Rough figures, taken from calculations and perturbed at random.

Q: What is the approximate HSE06 (4-/3-) CTL above the VBM for the V_Si defect in alpha-quartz silicon(IV) oxide (remark: v_Si(-3) may not be converged; v_Si(-4) may not be converged)? A: about 5.62 eV.
The E_mig along [0 1 0] obtained with approximate r²SCAN for diffusion of interstitial Ge in gallium sesquioxide (C2/m, monoclinic, β-phase, doubly positive) is about 0.9 eV.
The Schottky barrier to the valence band for a Zr/AlGaN2(0001) Schottky junction (remark: this method failed its lab check), according to approximate r²SCAN with HSE06 band edges, is 2.61 eV.
The approximate r²SCAN with HSE06 band edges data give the Schottky barrier to the conduction band for a ZrRu2/InAs(001) Schottky junction (remark: this method failed its lab check) as about -0.55 eV.
The ΔE_m for migration in the (0 0 1) plane for Ti migration by the interstitial mechanism in La2O3 (P-3m1, hexagonal, charge +2, unpaired electrons: 2) (remark: The lowest form's or the saddle's largest moves, in the smaller cell and then in HSE06, add up to over 0.8 Å, so HSE06's value is less sure), according to approximate HSE06, is about 1.47 eV.
In the case of the BaZr0.75Hf0.25O3/Ba0.5Sr0.5HfO3 heterojunction on BaZr0.75Hf0.25O3(001) (remark: this method failed a lab check: barrier for electrons), the CBO (Ba0.5Sr0.5HfO3 relative to BaZr0.75Hf0.25O3) from approximate dielectric-dependent hybrid+SOC is 0.81 eV.
Modelling diffusion of interstitial H in gallium(III) antimonide (F-43m, cubic, zinc-blende, singly positive) with approximate r²SCAN, one finds that the ΔE_m for 3D migration is 0.58 eV.
[approximate r²SCAN] The grain-boundary segregation free energy ΔG_seg for Ge in the Al matrix (T = 850 K) is about -0.38 eV.
In the approximate HSE06 (Ansatz, unrelaxed) description of boron replacing silicon at site 1 (surrounded by 1 Ge and 3 Si) in atomic layer 5 of sample 4 of an amorphous Ti0.33(Si,Ge)0.67 contact on Si0.5Ge0.5, the shift in the Schottky barrier for electrons is about 1.18 eV.
Using approximate r²SCAN, we find that the metastable (2-/-) CTL above the VBM for Ge on Zr's site next to Si on Zr's site in monoclinic ZrO2 (P21/c) is 2.62 eV.
Based on approximate HSE06, the complex binding energy (positive means attraction) for (F_C-Si_C)⁺ formed from F_C⁺ + Si_C⁰ for a F_C-Si_C pair in 4H-carborundum (P63mc, hexagonal) is estimated at about 1.65 eV.
For interstitial F at the AlN/GaN(0001) interface (2.85×10¹⁴/cm²), approximate r²SCAN gives the ΔE_seg (GaN bulk → interface) as about -0.4 eV.
If you need the (0/+) CTL below the CBM for Sn on Ga's site next to interstitial F in wurtzite GaN (P63mc), approximate HSE06 gives about 3.34 eV.
The approximate HSE06 functional places the (+/2+) CTL below the CBM for Hf on In's site next to a vacancy of Zn in InGaZnO4 (P2/m, an ordered alloy) (remark: the host may rearrange around Hf_In–v_Zn(+2); a lower state of Hf_In–v_Zn(+2) may be missing; the host may rearrange around Hf_In–v_Zn(+1)) at about 2.83 eV.
Turning to a Si_Y-V_O pair in cubic yttrium sesquioxide, the approximate HSE06 metastable (3-/2-) CTL above the VBM amounts to 5.36 eV.
